Estimated by a model fitted to DFT

compound  functional  remark  work of separation [J/m²]
Pm-3m LiTl(111)/I4mm Pb2ZrTiO6(110) [perovskite (100)]  ML-r2SCAN+rVV10  this method failed a lab check: work of separation  1.5
Im-3m W(110)/I41/amd Zr9S2(101)  ML-r2SCAN+rVV10  -  4.17
P-6m2 MoP(10-11)/P-6m2 LiPd(10-10)  ML-r2SCAN+rVV10  -  3.23
Pnma LaBO3(011) on P42/mnm FeF2(101)  ML-r2SCAN+rVV10  -  0.84
P63mc BeO(0001)A/R-3m Sr3P2O8(0001)  ML-r2SCAN+rVV10  -  2.25
Fm-3m Ca(100)/P21/c Ca3WO6(001)  ML-r2SCAN+rVV10  this method failed a lab check: work of separation  1.71
Fm-3m La(100) on Pm-3m FeRh(100)  ML-r2SCAN+rVV10  -  3.17
Fd-3m C(111)/Fm-3m NaI(100)  ML-r2SCAN+rVV10  -  0.38